| compound | method | remark | interfacial work of separation [J/m²] |
|---|---|---|---|
| tetragonal strontium orthotitanate (001) on an orthorhombic barium metasilicate (001) substrate | ML-r2SCAN+rVV10 | this method failed a lab check | 0.77 |
| cubic SnF3(100) on a cubic platinum diphosphide (110) substrate, coincidence cell 4 | ML-r2SCAN+rVV10 | this method failed a lab check | 0.50 |